Properties predicted by machine learning for materials that may not exist (not calculations)

| compound | functional | remark | volumetric mass density [g/cm^3] |
|---|---|---|---|
| a-ZrO₂-La₂O₃-HfO₂ (molar ratio 55.9:24.2:19.9) | ML-r2SCAN+rVV10 | a learned potential made the glass | 6.39 |
| amorphous Zr62Ba28Ti10 oxide | ML-r2SCAN+rVV10 | a learned potential made the glass | 5.19 |
| amorphous Fe₇₁B₂₂Ti₇ alloy | ML-DFT (r2SCAN) | a learned potential made the glass | 7.05 |
| a-WO₃-Al₂O₃-ZnO (molar ratio 87:8.7:4.3) | ML-r2SCAN+rVV10 | a learned potential made the glass | 5.13 |
| a-Al₀.₉₄Si₀.₀₆O₀.₇₅N₀.₅₂ | ML-r2SCAN+rVV10 | a learned potential made the glass | 3.09 |
| amorphous La78Y18Nb4 oxynitride with 39% N | ML-r2SCAN+rVV10 | a learned potential made the glass | 5.88 |
| amorphous Al₄₁Ba₂₄Cu₁₉La₁₆ alloy | ML-DFT (r2SCAN) | a learned potential made the glass | 4.52 |
| amorphous B53Al31Si16 oxide | ML-r2SCAN+rVV10 | a learned potential made the glass | 2.20 |
| a-ZrO₂-TiO₂-SiO₂-Y₂O₃ (molar ratio 46.1:28.3:20.9:4.7) | ML-r2SCAN+rVV10 | a learned potential made the glass | 4.43 |
| amorphous Hf84Sr16 oxide | ML-r2SCAN+rVV10 | a learned potential made the glass | 8.59 |
| a-SiO₂-Al₂O₃-ZrO₂ (molar ratio 65:22.7:12.3) | ML-r2SCAN+rVV10 | a learned potential made the glass | 2.78 |
| a-Fe₃₈B₃₄Si₂₈ | ML-DFT (r2SCAN) | a learned potential made the glass | 5.75 |
| a-Al₂O₃-Nb₂O₅-WO₃ (molar ratio 85.6:6.7:7.7) | ML-r2SCAN+rVV10 | a learned potential made the glass | 3.64 |
| a-Al₂O₃-HfO₂-TiO₂-MgO (molar ratio 24.2:42.2:22.4:11.2) | ML-r2SCAN+rVV10 | a learned potential made the glass | 5.88 |
| amorphous Al47La18Sr18B17 oxide | ML-r2SCAN+rVV10 | a learned potential made the glass | 3.94 |
| amorphous Ge74Sb6Se15S5 | ML-r2SCAN+rVV10 | a learned potential made the glass | 5.06 |
| a-Ta₂O₅-Sc₂O₃-TiO₂-La₂O₃ (molar ratio 30.3:30.3:36.1:3.3) | ML-r2SCAN+rVV10 | a learned potential made the glass | 5.86 |
| amorphous Y48Si29La13Al10 oxide | ML-r2SCAN+rVV10 | a learned potential made the glass | 4.51 |
| a-SnO₂-SiO₂-In₂O₃-ZnO (molar ratio 42.2:35.7:8.1:14.1) | ML-r2SCAN+rVV10 | a learned potential made the glass | 5.07 |
| a-Te₅₁Si₂₂Sb₂₁S₆ | ML-r2SCAN+rVV10 | a learned potential made the glass | 4.76 |
| amorphous As22Ge21W57 | ML-r2SCAN+rVV10 | a learned potential made the glass | 13.14 |
| amorphous W₈₁Ta₁₉ alloy | ML-DFT (r2SCAN) | a learned potential made the glass | 16.64 |
| amorphous Pb48Sn28Hf24 oxide | ML-r2SCAN+rVV10 | a learned potential made the glass | 8.00 |
| a-MgO-WO₃-HfO₂ (molar ratio 38:36:26) | ML-r2SCAN+rVV10 | a learned potential made the glass | 6.31 |